Neural-network predictions for real and hypothetical materials

| Crystal | Symmetry | Functional | Result |
|---|---|---|---|
| Ba2Ca3LaY2Ru2 | R3m | ML-r²SCAN | ωp 1.96 eV |
| Rh2FeAl | Fm-3m | ML-r²SCAN | ωp 4.54 eV |
| CaLaY2Zn4 | R-3m | ML-r²SCAN | ωp 3.61 eV |
| O6RhIn2 | P-62m | ML-r²SCAN | ωp 1.39 eV |
| Pd8GeTe2 | R3c | ML-r²SCAN | ωp 3.15 eV |
| Y4NiAg3 | P4/mmm | ML-r²SCAN | ωp 4.91 eV |
| Mg4RhC2Si | P-6m2 | ML-r²SCAN | ωp 4.70 eV |
| Ti4Pt2Cu3 | R-3m | ML-r²SCAN | ωp 2.54 eV |
| Ca8Gd3ScSe12 | P-31m | ML-r²SCAN+rVV10 | ωp 2.32 eV |
| Zr4Ta2Pt3Se6S12 | P-3m1 | ML-r²SCAN+rVV10 | ωp 1.46 eV |
| BaSn2 | R-3m | ML-r²SCAN | ωp 1.11 eV |
| Co5Ga3Sn2 | Cmcm | ML-r²SCAN | ωp 2.93 eV |
| Ti3Cu4Zn | P2_1/c | ML-r²SCAN | ωp 2.51 eV |
| Zr3WCo2 | P4/mmm | ML-r²SCAN | ωp 4.03 eV |
| Ca4ZrNb4Al3 | P4/nmm | ML-r²SCAN | ωp 2.83 eV |
| Ba2IrPtGe | P4/nmm | ML-r²SCAN | ωp 2.12 eV |
| TiPt4Al | F-43m | ML-r²SCAN | ωp 3.30 eV |
| Ba2La2Y11In8 | Immm | ML-r²SCAN | ωp 1.50 eV |
| C15 SrPt2 | - | ML-r²SCAN, from the Fermi surface | direction-averaged plasma frequency 4.42 eV |
| Y10Mg5Ti3Sn2N5 | P4/mmm | ML-r²SCAN | ωp 2.00 eV |
| ErAgSn | P-62m | ML-r²SCAN | ωp 1.66 eV |
| Y3Ru2Ag | P4/mmm | ML-r²SCAN | ωp 4.51 eV |
| HfZrSnC | P-3m1 | ML-r²SCAN | ωp 4.64 eV |
| Cu2NiTe3 | P6_3/mmc | ML-r²SCAN | r2SCAN plasma frequency 3.64 eV |